# Predictions of a model fitted to DFT for possibly hypothetical materials (not simulated directly)

We ran ML-r²SCAN+rVV10 with HSE06 band edges on F-43m BN(100) on Fm-3m KBr(100), fit 2 and found that its valence band offset of BN with respect to KBr is 1.06 eV. When the single-layer HfSe2/Cr(110) interface is calculated with ML-r²SCAN+rVV10, the rigid work of separation is 1.88 J/m². We ran ML-r²SCAN+rVV10 with HSE06 band edges on Fm-3m PbSe(100) grown on P41212 TeO2(100) and found that its valence band offset of PbSe with respect to TeO2 is 2.45 eV. We ran ML-r2SCAN on the neutral point defect Vac_{Ga} in tetragonal LaFeGa3 in I4mm, tetragonal (Ga-rich regime) and found that its E_form is 1.49 eV. When hexagonal KPa3V3NiI21 in P63/mmc, hexagonal is calculated with ML-r²SCAN+U+rVV10, the electron band mass is 15.0 m0. We ran ML-r²SCAN with hybrid band edges on the interface between SmLuO3 and 4H-SiC (remark: a learned potential made the glass; this method failed a lab check; 4f levels left out) and found that its conduction band discontinuity (SmLuO3 minus 4H-SiC) is -0.17 eV. We ran ML-r2SCAN on Zr and Ti on each other's sites in ZrTi4S8 in C2/m (charge: 0) and found that its energy required to interchange two atoms on nearby lattice sites is 0.05 eV. When the (001) surface of Rb2Ba4Sr2Ti7O20I2 in Fmm2 is calculated with ML-r²SCAN+rVV10, the ionisation energy is 5.52 eV. When Ba2Sr2BeO5 in Pmc21 is calculated with ML-r2SCAN, the r2SCAN electronic dielectric constant is 3.68. When Tl in Au at 800 K is calculated with ML-r2SCAN, the Gibbs energy of GB segregation is -0.37 eV. We ran ML-r²SCAN+rVV10 with HSE06 band edges on the single-layer ZrS3/Ni(111) interface (remark: this method failed a lab check) and found that its barrier height Φ_Bn is 0.25 eV. We ran ML-r²SCAN with HSE06 band edges on the V3Sn/Si(001) metal-semiconductor junction (remark: this method failed a lab check) and found that its barrier height Φ_Bn is 0.42 eV.